Estimated by a model fitted to DFT

According to ML-estimated DFT-HSE06, a B-for-Mo substitution next to a Be-for-Mo substitution (BMo–BeMo) in molybdenite (MoS<sub>2</sub>) (P6<sub>3</sub>/mmc) has a binding energy (positive if they attract) (B_Mo(-1) + Be_Mo(-2) → B_Mo–Be_Mo(-3)) of -0.12 eV. At the estimated DFT-r2SCAN level, F migration by the vacancy mechanism in Mo (Im-3m) (bcc, on Mo's site, paired with a vacancy of Mo) shows a migration barrier of 1.16 eV.